Estimated by a model fitted to DFT

| Formula | Method | Ideal work of separation (W_sep) [J m-2] |
|---|---|---|
| rhombohedral Ti8C5(01-12) grown on cubic TiW(110) [bcc (110)] | ML-estimated r²SCAN+rVV10 | 3.89 |
| cubic CeO2(110) grown on cubic KF(100) | ML-estimated r²SCAN+rVV10 | 0.87 |
| cubic MgS(100) grown on monoclinic ZnV2O6(001) | ML-estimated r²SCAN+rVV10 | 0.52 |
| trigonal TiTe2(0001) grown on orthorhombic Ti3B4(001) | ML-estimated r²SCAN+rVV10 | 1.69 |